These calculated values have been blurred a little, so none is exact

Q: What does approximate r2SCAN give for mobile interstitial B, q = -1 in Si2N2O in Cmc21 (orthorhombic)?
A: The migration enthalpy (within the (0 0 1) plane) is 3.29 eV.